Surrogate-model predictions

Formula, Theory, Remark, Work of separation W_sep [J/m2]
hafnium disilicide (010)/Ca3VN3(100), estimated r2SCAN+rVV10, this method failed a lab check: work of separation, 1.9
Fm-3m Li2S(111) on Pnma SnSe(100), estimated r2SCAN+rVV10, -, 0.35
cerium(001) deposited on nickel germanide (111) (MnP type), estimated r2SCAN+rVV10, "this method has passed no lab check, and failed one on pairs that react", 2.95
palladium silicide (0001)/silver(111), estimated r2SCAN+rVV10, -, 2.24
I-43d Cu15Si4(110) on Fm-3m Rh(100), estimated r2SCAN+rVV10, -, 4.32
tungsten disilicide (110)/YRh2(111), estimated r2SCAN+rVV10, -, 3.62
iridium(110)/trigonal silicon nitride (10-10), estimated r2SCAN+rVV10, this method failed a lab check: work of separation, 2.9
Fm-3m Co2FeAl(111) on Fm-3m K2SnCl6(111), estimated r2SCAN+rVV10, this method failed a lab check: work of separation, 1.27
tungsten diboride (10-12)/trititanium aluminide (0001), estimated r2SCAN+rVV10, -, 5.08
Pm-3m YPt3(100) on P4/nmm BiOF(001), estimated r2SCAN+rVV10, this method failed a lab check: work of separation, 1.07
beryllium fluoride (10-10)/gallium fluoride (01-12), estimated r2SCAN+rVV10, -, 1.91
ditantalum boride (101)/tantalum pentoxide (100), estimated r2SCAN+rVV10, this method failed a lab check: work of separation, 2.76
HfMo2(100)/BaMoO3(100), estimated r2SCAN+rVV10, -, 3.46
MgAg(100)/lutetium monosulfide (100), estimated r2SCAN+rVV10, -, 1.28
zinc(0001) deposited on lithium niobate (11−20) (lithium niobate type), estimated r2SCAN+rVV10, this method failed a lab check: a work of adhesion's change between two substrates, 0.51
t-HfO2(101)/yttrium orthovanadate (100), estimated r2SCAN+rVV10, -, 1.4
FeNi(100)/dimolybdenum nitride (001), estimated r2SCAN+rVV10, -, 3.64
I4/mcm Pt3Ge(101) on P4/nmm LaCuOS(001), estimated r2SCAN+rVV10, this method failed a lab check: work of separation, 1.95
holmium(10-10)/lutetium pyrosilicate (110), estimated r2SCAN+rVV10, this method failed a lab check: work of separation, 1.38
platinum monogermanide (011)/hexagonal cobalt(0001), estimated r2SCAN+rVV10, -, 2.7
BaMg2P2(0001)/silica(101) [I-42d], estimated r2SCAN+rVV10, -, 1.72
rhenium(0001)/lead sulfide (111), estimated r2SCAN+rVV10, this method failed a lab check: work of separation, 0.93
Fm-3m Co(100) on Pmn21 Cu2MgSiS4(010), estimated r2SCAN+rVV10, this method failed a lab check: work of separation, 1.46
Pt(001) on NiSi2(110) (fluorite structure), estimated r2SCAN+rVV10, "this method has passed no lab check, and failed one on pairs that react", 4.43
ScPt(110)/magnesium ditelluride (110), estimated r2SCAN+rVV10, this method failed a lab check: work of separation, 1.67
Ba3Nb2O8(01-12)/yttrium scandate (001), estimated r2SCAN+rVV10, -, 1.49
titanium carbide (100)/TaNi3(010), estimated r2SCAN+rVV10, -, 4.59
AgIn5Se8(001)/MgBe2N2(10-11), estimated r2SCAN+rVV10, -, 0.49
Pm-3m MgAu(111) on I4/m Ti4O5(100), estimated r2SCAN+rVV10, -, 2.04
ruthenium dioxide (100)/zinc monoarsenide (010), estimated r2SCAN+rVV10, this method failed a lab check: work of separation, 1.52
tungsten ditelluride (001)/molybdenum phosphide (10-10), estimated r2SCAN+rVV10, -, 0.51
titanium diantimonide (110)/copper scandium oxide (10-10), estimated r2SCAN+rVV10, this method failed a lab check: work of separation, 1.25